Estimates from a network trained on simulations for known or invented materials

When glassy Nb<sub>2</sub>O<sub>5</sub>-SiO<sub>2</sub>-HfO<sub>2</sub> (35.5 mol% SiO<sub>2</sub> and 22.7 mol% HfO<sub>2</sub>, balance Nb<sub>2</sub>O<sub>5</sub>) is calculated with ML-r2SCAN with HSE06's shift (remark: a learned potential made the glass; this method failed a lab check), the predicted Tauc optical gap is 4.37 eV.
When glassy Te<sub>48</sub>As<sub>24</sub>Se<sub>19</sub>Sb<sub>9</sub> is calculated with ML-HSE06 (remark: a learned potential made the glass), the predicted E<sub>g</sub> excluding tail states is 1.42 eV.
When a vacant S site (VS) in silver thioarsenite (space group C2/c) is calculated with ML-r2SCAN with HSE06 band edges (remark: further charges may be stable), the (+/0) defect level above the top of the valence band is 0.66 eV.
We ran ML-r²SCAN on the Al(P) alloy at 400 K and found that its GB segregation free energy is -0.63 eV.
We ran ML-r²SCAN on Hg4SeS3 (space group P-43m) and found that its ρ(300 K) is 77 uOhm cm.
We ran ML-r²SCAN on CaTm<sub>2</sub>FeSi<sub>2</sub>Rh<sub>3</sub> (space group P-4m2) and found that its shear modulus G is 49 GPa.
When Sr<sub>2</sub>YGeS<sub>5</sub> (space group Cmc2<sub>1</sub>) is calculated with ML-PBEsol, the shear modulus G is 26.2 GPa.
When Mg on Sr's site in SrMg2Sb2 (space group P-3m1) (in the growth that favours it most) is calculated with ML-r2SCAN+rVV10 with HSE06 band edges (remark: further charges may be stable), the defect formation energy with E<sub>F</sub> halfway between the VBM and CBM is 0.42 eV.
When a (10-13) slab of Ca<sub>2</sub>BiS<sub>3</sub> (space group P-3m1) is calculated with ML-r²SCAN, the surface energy is 0.38 J/m^2.
We ran ML-r2SCAN+rVV10 on a neutral S vacancy in RbNd2CuS4 (space group Cmcm) (S-rich) and found that its formation energy is 4.14 eV.
When the AlP<sub>0.1875</sub>As<sub>0.8125</sub>/Ga<sub>0.875</sub>In<sub>0.125</sub>As heterojunction, pseudomorphic on In<sub>0.3125</sub>Ga<sub>0.6875</sub>P(001) is calculated with ML-HSE06 + spin-orbit coupling (remark: this method failed a lab check), the E<sub>c</sub>(second layer) - E<sub>c</sub>(first layer) is -0.02 eV.
When amorphous Ti39Bi31Nb30 oxide is calculated with ML-r2SCAN with HSE06's shift (remark: a learned potential made the glass; this method failed a lab check), the predicted Tauc optical gap is 3.79 eV.
We ran ML-r²SCAN on a single In ↔ Au site swap in fluorite-type AuIn<sub>2</sub> (charge: 0) and found that its antisite pair formation energy (nearby sites) is 1.56 eV.
When Zn<sub>2</sub>Ru<sub>3</sub>O<sub>8</sub> (space group C2/m) is calculated with ML-PBE0, the predicted band gap is 2.45 eV.
We ran ML-r²SCAN on ScNbFeAl<sub>3</sub> (space group P-3m1) and found that its Drude plasma energy ħΩ_p is 2.15 eV.
We ran ML-r2SCAN+rVV10 on NaLaGeS<sub>4</sub> (space group P2<sub>1</sub>) (300 K) and found that its isotopically pure κ<sub>ph</sub> is 0.71 W m⁻¹ K⁻¹.
We ran ML-r2SCAN with HSE06's shift on amorphous Nb43Ga30Al27 oxide (remark: a learned potential made the glass; this method failed a lab check) and found that its predicted Tauc optical gap is 4.41 eV.
When a neutral Tl vacancy in Tl7Au36S22 (space group Fm-3m) (Tl-rich) is calculated with ML-r2SCAN+rVV10, the formation energy is 1.53 eV.
When In<sub>2</sub>AsP(001) covered by MoB is calculated with ML-r2SCAN with HSE06 band edges (remark: this method failed a lab check), the E<sub>c</sub> − E<sub>F</sub> at the interface is 0.01 eV.
When a (101) slab of Hg<sub>2</sub>SiS<sub>4</sub> (space group I-42m) is calculated with ML-r2SCAN+rVV10, the ionisation energy is 6.38 eV.
We ran ML-r²SCAN on LaHF2 (space group Fm-3m) and found that its ε<sub>elec</sub> from r2SCAN is 3.21.
We ran ML-r2SCAN+rVV10 on Sr<sub>4</sub>Mn<sub>2</sub>As<sub>2</sub>Te<sub>3</sub> (space group I4/mmm) and found that its predicted band gap is 0.94 eV.
When the Ge<sub>0.34375</sub>Si<sub>0.65625</sub>/Si<sub>0.46875</sub>Ge<sub>0.40625</sub>Sn<sub>0.125</sub> heterojunction, pseudomorphic on Si(110) is calculated with ML-HSE06 + spin-orbit coupling (remark: this method failed a lab check), the E<sub>v</sub>(first layer) - E<sub>v</sub>(second layer) is -0.50 eV.
We ran an ML model of the study of adsorption in HSE06 (starting from r2SCAN's structures) on the (112) surface of Rh2HfAl (space group I4/mmm) and found that its energy of sulfur adsorption with the Heyd–Scuseria–Ernzerhof (HSE06) functional is -1.95 eV.
When Zr<sub>8</sub>Al<sub>3</sub>GaNi<sub>16</sub>Ge<sub>12</sub> (space group P-4m2) is calculated with ML-r²SCAN, the Drude plasma energy ħΩ_p is 2.59 eV.
When TaNb<sub>3</sub>W<sub>4</sub> (space group Pmmm) is calculated with ML-r²SCAN, the shear modulus G is 75 GPa.
When CsTlCdBr<sub>6</sub> (space group C2/c) is calculated with ML-r2SCAN+rVV10, the predicted band gap is 2.07 eV.
When Fm-3m LiBr(110) on I-42d CuInSe2(103) is calculated with ML-r2SCAN+rVV10 with HSE06 band edges, the E<sub>v</sub>(film) - E<sub>v</sub>(substrate) is -2.34 eV.
When Be<sub>2</sub>Al<sub>3</sub>SbN<sub>6</sub> (space group P31m) is calculated with ML-r²SCAN, the ΔH<sub>f</sub> is -1.02 eV/atom.
We ran an ML model of the study of a defect (r2SCAN, against HSE06's band edges) on a substitutional Cl impurity at the S site (ClS) in ZnIr<sub>2</sub>S<sub>4</sub> (space group C2/m) (remark: further charges may be stable) and found that its mid-gap defect formation energy in the most favourable chemical-potential limit is 1.31 eV.
We ran ML-r²SCAN on ReGaOs<sub>2</sub> (space group Cmcm) and found that its shear modulus G is 132 GPa.
We ran ML-HSE06 + spin-orbit coupling on the MgS/Ge<sub>0.65625</sub>Si<sub>0.34375</sub> heterojunction, pseudomorphic on GaAs(001) (remark: this method failed a lab check) and found that its E<sub>v</sub>(first layer) - E<sub>v</sub>(second layer) is -2.41 eV.